ML-HSE06 with spin–orbit coupling predicts that GaSb/In$_{0.25}$Al$_{0.1875}$Ga$_{0.5625}$Sb, strained to GaSb (001) (remark: this method failed a lab check) has a band offset VBM(GaSb) − VBM(In$_{0.25}$Al$_{0.1875}$Ga$_{0.5625}$Sb) of 0.0 eV.

an ML model of a dielectric-dependent hybrid with spin–orbit coupling gives AgTaO$_3$/PbSnO$_3$, strained to PbTiO$_3$ (001) (remark: this method failed a lab check) a band offset VBM(AgTaO$_3$) − VBM(PbSnO$_3$) of 0.1 eV.

ML-r2SCAN gives Ge/Ga site exchange in TbGaGe (P6$_3$/mmc, no. 194) (charge: 0) an antisite pair formation energy (nearby sites) of 0.6 eV.

ML-r2SCAN+U predicts that Ca$_2$CrBr$_4$ (C2, no. 5) has a m$_h$ of 9 m0.

ML-r2SCAN predicts that Sc$_2$S$_3$ (R-3m, no. 166) has a B$_0$ of 29 GPa.

ML-r2SCAN+rVV10 with HSE06 band edges gives the fluorite-type PtIn$_2$(110)/hexagonal GaS(0001) interface (remark: this method failed a lab check) an electron Schottky barrier of 0.4 eV.

ML-HSE06 gives the HgGe$_8$Pb$_7$Se$_{16}$ (110) surface (Pmc2$_1$, no. 26) (from the bulk band edges) an ionisation energy of 5.1 eV.

an ML model of a dielectric-dependent hybrid with spin–orbit coupling predicts that LaInO$_3$/SrTiO$_3$, strained to Ba$_{0.5}$Ca$_{0.5}$TiO$_3$ (001) (remark: this method failed a lab check) has a band offset CBM(SrTiO$_3$) − CBM(LaInO$_3$) of -1.5 eV.